# Learned estimates of DFT results for real and hypothetical materials

Formula	Space group	Theory	Plasma frequency [eV]
La$_{5}$SnSe$_{4}$	Immm, orthorhombic	ML-DFT-r2SCAN	3.61